Task: estimate the ML-r2SCAN meta-GGA result for orthorhombic WAs (tungsten arsenide) [P21212].
Answer: Young's modulus 252 GPa

Task: estimate the ML-r2SCAN+rVV10 result for Ba8Mn4As4Se3S3 [P-1].
Answer: Young's modulus 61 GPa

Q: What does ML-r2SCAN+U give for triclinic CsVHBP2O9 [P-1]?
A: The Young's modulus is 81 GPa.

Task: estimate the ML-r2SCAN+U+rVV10 result for tetragonal MnWO5 (manganese tungsten oxide) [P4/n].
Answer: Young's modulus 105 GPa